Surrogate-model predictions

surrogate r2SCAN+rVV10 gives InBi(102) on hexagonal MoS2(0001) (remark: this method failed a lab check: work of separation) a work of separation of 0.27 J m-2. surrogate r2SCAN+rVV10 predicts that Ti5Si4(001) on Nb4N5(100) has a work of separation of 2.98 J m-2. surrogate r2SCAN+rVV10 gives Pm-3m Ti3AlN(111) on P63/m Si3N4(10-10) (remark: this method failed a lab check: work of separation) a work of separation of 3.53 J m-2. surrogate r2SCAN+rVV10 predicts that Ni(111) on top of sinoite-type Si2N2O(110) (remark: this method failed its lab check) has a work of separation of 2.12 J m-2. surrogate r2SCAN+rVV10 gives Ti3InN(100) on hexagonal NbN(10-10) a work of separation of 4.52 J m-2. surrogate r2SCAN+rVV10 predicts that ScF3(110) on Ca3AsN(100) has a work of separation of 0.66 J m-2. surrogate r2SCAN+rVV10 predicts that I4/mmm ZrAl3(001) on P42/mnm Ti2N(111) has a work of separation of 3.59 J m-2. surrogate r2SCAN+rVV10 gives V3Sn(100) on HfN(100) a work of separation of 3.15 J m-2. surrogate r2SCAN+rVV10 gives Im-3m Fe(100) on I-42d CuGaTe2(110) (remark: this method failed a lab check: work of separation) a work of separation of 1.96 J m-2. surrogate r2SCAN+rVV10 gives Fd-3m SrPd2(111) on Cmc21 Zn2PN3(100) (remark: this method failed a lab check: work of separation) a work of separation of 1.47 J m-2. surrogate r2SCAN+rVV10 gives CaNb2O6(010) on SrO(100) a work of separation of 1.25 J m-2. surrogate r2SCAN+rVV10 gives ScB2(0001) on CaWO4(001) (remark: this method failed a lab check: work of separation) a work of separation of 1.97 J m-2. surrogate r2SCAN+rVV10 predicts that Pnma NiSi(011) on Fm-3m Cu(100) has a work of separation of 3.11 J m-2. surrogate r2SCAN+rVV10 predicts that MgB2(10-10) on PtSe2(0001) has a work of separation of 1.16 J m-2. surrogate r2SCAN+rVV10 predicts that LaMg(110) on Rb2S(111) (remark: this method failed a lab check: work of separation) has a work of separation of 0.37 J m-2. surrogate r2SCAN+rVV10 gives Ru7B3(10-10) on La2SiO5(100) (remark: this method failed a lab check: work of separation) a work of separation of 1.57 J m-2. surrogate r2SCAN+rVV10 predicts that Pnma SrSnO3(001) on Pbam Bi2Al4O9(010) has a work of separation of 0.64 J m-2. surrogate r2SCAN+rVV10 gives Ag(100) on MoGe2(101) a work of separation of 2.15 J m-2. surrogate r2SCAN+rVV10 gives Th(111) on CaCd2Sb2(01-11) (remark: this method failed a lab check: work of separation) a work of separation of 1.54 J m-2. surrogate r2SCAN+rVV10 predicts that InGaN2(010) [wurtzite (10-10)] on MgF2(101) has a work of separation of 0.66 J m-2. surrogate r2SCAN+rVV10 predicts that Os(0001) on top of Al-terminated 211 MAX-type V2AlC(0001) (remark: this method has passed no lab check, and failed one on pairs that react) has a work of separation of 4.65 J m-2. surrogate r2SCAN+rVV10 predicts that HfO2(010) (Pbca) on MgWO4(110) has a work of separation of 1.85 J m-2. surrogate r2SCAN+rVV10 gives IrO2(110) on MoC(10-10) a work of separation of 2.66 J m-2. surrogate r2SCAN+rVV10 gives P-3m1 ZrTe2(0001) on Im-3m Cr(100) a work of separation of 1.03 J m-2.